Output of a DFT surrogate for possibly hypothetical materials (not first-principles results):

ML-r²SCAN gives Ta solute in W at 700 K a GB segregation free energy of -0.2 eV. ML-r²SCAN predicts that rhombohedral NiMg(SO₄)₂ (space group R3̄) (at 300 K) has an isotope-pure lattice thermal conductivity (LTC) of 6 W/m·K. ML-r2SCAN+rVV10 with HSE06 band edges predicts that monolayer PdS2 on ZrSiSe (remark: this method failed a lab check) has an n-type barrier height of 0.9 eV. ML-RPBE predicts that the orthorhombic Gd₄Ni₃O₁₀(010) surface (space group Cmce) has a *OOH adsorption energy ΔE from RPBE of 3.2 eV. an ML model of a dielectric-dependent hybrid+SOC predicts that LaYO3/LaLuO3 on BaGeO3(001) (remark: this method failed a lab check) has a conduction-band edge of LaLuO₃ above that of LaYO₃ of 0.0 eV. ML-r²SCAN predicts that Ti2Si3Ru7Pt (space group Cmc21) has a free-carrier plasma frequency of 2.4 eV. ML-r²SCAN gives BaScAl9SbIr3 (space group I-4) an estimated E_g of 0.0 eV. ML-r2SCAN+U gives rhombohedral K₃U₄O₁₂ (space group R3̄m) a bulk modulus B of 130 GPa. ML-r2SCAN with HSE06 band edges gives substitutional Ir on the Ga site in orthorhombic ordered Ga₀.₅Al₀.₅N (space group Pmc2₁) (remark: further charges may be stable) a (0/-1) thermodynamic transition level above the valence band edge of 3.1 eV. ML-r2SCAN+rVV10 with HSE06 band edges gives NiAl (110)/zinc blende-structured SiC (110) an n-type barrier height of 0.6 eV. ML-r²SCAN predicts that tetragonal AgNa₂Cd₂F₇ (space group I4/mmm) has an estimated E_g of 2.1 eV. ML-RPBE gives the trigonal Ca₆IrAu(101̄1) surface (space group P3̄1c) a *OH adsorption energy ΔE from RPBE of -2.0 eV.